compound	symmetry	system	functional	remark	result
Y₅O₄F₇	Aea2	-	ML-hybrid DFT (HSE06)	-	predicted band gap 6.87 eV
Zn₂Al₂S₅	P2₁	I atom occupying a S lattice site	an ML model of the study of a defect (r²SCAN, against HSE06's band edges)	further charges may be stable	defect formation energy E_f (E_F at midgap, most favorable chemical potentials) 1.19 eV
SrAs2O6	P-31m	interstitial As, in the growth that favours it most	ML-r²SCAN with HSE06 band edges	further charges may be stable	formation energy for E_F in the middle of the band gap 3.94 eV
amorphous Si88Al11Ta1 oxide	-	-	ML-hybrid DFT (HSE06)	a learned potential made the glass	predicted band gap including tail states 6.14 eV
HfZnFePd₁₂	P2₁/c	-	ML-DFT (r2SCAN)	-	Drude plasma frequency 3.54 eV
DyCu₂Al₂	I4/mmm	(112) facet	ML-BEEF-vdW, on RPBE's structures	-	BEEF-vdW-computed energy of adsorption for CO -1.04 eV
SrMgPF	P4/nmm	-	ML-DFT (r2SCAN)	-	high-frequency dielectric constant ε_∞ 5.05
MgNbAgO3	P-1	-	ML-DFT (r2SCAN)	-	bulk elastic modulus 141 GPa
COI	P4/nmm	(001) surface	ML-r²SCAN+rVV10	-	surface formation energy 0.14 J/m2
film of largely disordered RuTc on a-ZrO₂	-	-	ML-DFT (r2SCAN)	a learned potential made the glass	unrelaxed work of adhesion 2.35 J/m2
GdAl₂Co₆Si₁₁	I4̄m2	-	ML-DFT (r2SCAN)	-	shear modulus 97 GPa
In0.25Ga0.75As0.6875Sb0.3125/Al0.125Ga0.875As on In0.9125Al0.0875As(001)	-	-	ML-HSE06+SOC	this method failed a lab check	band offset VBM(In₀.₂₅Ga₀.₇₅As₀.₆₈₇₅Sb₀.₃₁₂₅) − VBM(Al₀.₁₂₅Ga₀.₈₇₅As) 0.13 eV
Mo2FeMnS	R3m	-	ML-r²SCAN, quasi-harmonic to first order	-	r²SCAN orientation-averaged coefficient of linear thermal expansion at 300 K 9.9 ×10⁻⁶ K⁻¹
crystalline NbLaN2 on amorphous Al2O3	-	-	ML-DFT (r2SCAN)	a learned potential made the glass; this method failed a lab check	effective work function 3.35 eV
Fe(SeO₄)F	C2/c	-	ML-r²SCAN+U and HSE06	-	total (electronic + ionic) dielectric constant 9.8
NdAlO₃ (112̄0)/CaGeN₂ (001) junction, lattice match 2	-	-	ML-r²SCAN+rVV10 with HSE06 band edges	4f levels left out	band offset VBM(NdAlO₃) − VBM(CaGeN₂) -1.83 eV
CsNiCrCl₆	P1̄	-	ML-r²SCAN+U	-	heat of formation -1.51 eV per atom
Hf₂N₂Cl	P3̄m1	(101̄2) facet	ML-DFT-PBEsol	-	E_vac − E_F 3.42 eV
CaMgCdSe₂S	Imma	Cd vacancy	ML-r²SCAN+rVV10 with HSE06 band edges	further charges may be stable	trap level E_t − E_v (+/0) 0.42 eV
monolayer α-In₂Se₃ (tetrahedral In down)/NbC (100)	-	-	ML-r²SCAN+rVV10 with HSE06 band edges	this method failed a lab check	n-type barrier height 0.00 eV
hexagonal CuI (0001)A/BaSnO₃ (110) junction	-	-	ML-r²SCAN+rVV10 with HSE06 band edges	-	band offset VBM(CuI) − VBM(BaSnO₃) 2.36 eV
Te-Ge-Ga glass (21 at.% Ge and 2 at.% Ga, balance Te)	-	-	an ML model of a learned potential	-	mass density 5.36 g/cm^3
Se-Ge-As-Si glass (15 at.% Ge, 13 at.% As and 8 at.% Si, balance Se)	-	-	ML-r²SCAN+D3	a learned potential made the glass	formation energy E_f -0.18 eV per atom
ZnZrON glass (42.5 at.% Zn, 10.6 at.% Zr, 13.1 at.% O and 33.8 at.% N)	-	-	ML-r²SCAN+rVV10	a learned potential made the glass	ΔE_f -0.99 eV per atom